Surrogate-model predictions

Interstitial Cu next to interstitial vanadium (V, which isn't a vacancy) in monoclinic ZrO2 (P21/c) was studied in ML-estimated hybrid DFT (HSE06), where its E_b (Cu_i^1+ + vanadium_i^0 -> (Cu_i–vanadium_i)^1+, isolated defects minus complex) equals 0.44 eV.
An extra, interstitial Na atom beside substitutional Al on the C sublattice in diamond was studied in ML-predicted HSE06, where its neutral-state association energy equals 5.73 eV.
Within ML-HSE06, the nearest-neighbour configuration of Ga occupying one N site and As on the N sublattice in hexagonal GaN is found to have an energy released by the reaction As_N(0) + Ga_N(-2) → As_N–Ga_N(-2) of 0.26 eV.
Within ML-estimated HSE06, a Sn substitutional on Hf complexed with the vanadium interstitial in monoclinic HfO2 (P21/c, no. 14) (remark: shallow levels aren't counted) is found to have a transition level below conduction band (-2/-3) of 0.34 eV.
Interstitial Cd diffusion in Y2O3 (Ia-3) (bixbyite, charge +2) was studied in ML-r2SCAN, where its migration energy equals 1.03 eV.
Ge on Al's site next to interstitial N in alpha-Al2O3 (R-3c) was studied in ML-estimated HSE06, where its binding energy at E_F = the conduction band's bottom equals -0.4 eV.
Within surrogate HSE06, a C atom occupying a Cd site paired with substitutional Si on the Te sublattice in zinc-blende CdTe is found to have an equilibrium binding energy at the valence band's top of 0.75 eV.
Within ML-HSE06, Ga at a site normally held by Ti and the S_O substitutional defect on neighbouring sites in tetragonal SrTiO3 (remark: shallow levels aren't counted) is found to have a position of the +3/+1 level above the VBM of 1.41 eV.